Machine-learning estimates, not calculations

* θ-Al2O3, Cd_Al-Te_O complex: ML-HSE06 (remark: shallow levels aren't counted) 0/-1 ionization level above the VBM 2.58 eV
* zinc-blende GaP, Cd on Ga's site next to Cu on Ga's site: ML-predicted HSE06 (remark: shallow levels aren't counted) distance of the 0/-1 level below the conduction band 2.12 eV
* fluorite CeO2, nearest-neighbour configuration of a vacancy on the Ce sublattice and an interstitial Be atom: ML-estimated HSE06 (remark: shallow levels aren't counted) CBM-referenced depth of ε(+2/+1) 2.73 eV
* bixbyite In2O3 (Ia-3), Sb_In substitution beside a F atom occupying an O site: ML-predicted HSE06 (remark: shallow levels aren't counted) ε(+3/+2) − E_V 2.35 eV